Machine-learning estimates, not calculations

crystal; symmetry; system; theory; result
BN; P63/mmc; K interstitial, q = +1, hexagonal; surrogate r2SCAN; hopping barrier for long-range diffusion 0.29 eV
zinc-blende ZnSe; -; vacancy-mediated Zr_Zn (V_Zn partner) with charge 0; surrogate r2SCAN; migration barrier 1.61 eV
ZrO2; -; Ge interstitial [-2], monoclinic; ML-predicted r2SCAN; migration barrier 1.86 eV
SiO2; -; Re interstitial [+2], α-quartz; ML-r2SCAN; migration barrier 1.05 eV
tetragonal SrTiO3; -; W_int with charge +3; ML-r2SCAN; migration energy 2.36 eV
SnO2; P42/mnm; interstitial I diffusion, rutile, charge +1; ML-predicted r2SCAN; long-range migration barrier 0.63 eV
YF3; -; interstitial Pt atom in charge state +1, orthorhombic; ML-predicted r2SCAN; migration energy 1.43 eV
TiO2; P42/mnm; Fe(Ti) diffusing via V(Ti) carrying total charge 0, rutile; ML-estimated HSE06; diffusion barrier 1.91 eV